Estimates, from a fitted model

# ML-estimated bandgap [electron-volts]; ML-estimated Debye temperature [K]; ML-estimated melting point [K]; ML-estimated bulk modulus [GPa]; ML-estimated thermal conductivity [W m⁻¹ K⁻¹]
NbAgS2O7: 3.01, 330, 890, 37, 1.4
NaCdInO3 (No. 174): 3.20, 370, 1500, 110, 3.9
Ga2SiAg2Se6: 2.33, 210, 1100, 43, 0.51
K2TiTl2S4 (No. 12): 2.16, 170, 990, 22, 0.62
Hf0.82Ti0.18Se2 (No. 164): 0.64, 200, 1500, 37, 3.1
Sc0.2Au0.8AgP2Se6: 1.48, 150, 810, 24, 0.74
Al1.1Cu1.2O1.8: 2.92, 550, 1700, 170, 6.1
Mg2AlZnN3: 3.27, 630, 1800, 140, 6.1
AlInS3: 2.85, 270, 1200, 37, 1.4
Ge0.9Nb0.1S2: 2.54, 230, 1100, 19, 2.8
Ba2MnCd2Se2O2: 1.51, 200, 1400, 56, 1.3
Cs1.44Rb0.56HgBr4: 3.32, 93, 690, 11, 0.34
Nd2CoBO6: 2.15, 460, 1900, 170, 2.7
Y0.2Er0.8PO4 (No. 141): 8.35, 510, 1900, 150, 6.5
BaAs2(HO2)4: 5.06, 310, 830, 37, 1.5
TbYO3: 5.41, 450, 2500, 150, 3.1
Ag2BaSiTe4: 1.30, 150, 1100, 32, 0.52
In0.36Al0.64N: 3.39, 630, 2100, 170, 21
Be2ZnSe3: 3.93, 370, 1700, 79, 10
Ag2EuPdS4: 1.16, 190, 1100, 64, 0.8
Rb2Se0.5Te0.5: 2.56, 130, 1000, 14, 1.3
La2GeMoO8: 3.52, 380, 1800, 110, 2.9
H2PbC2Se2N2Cl2 (No. 19): 3.14, 170, 550, 16, 1.1
K3Zn8B3S9Cl10: 4.58, 210, 810, 21, 1.0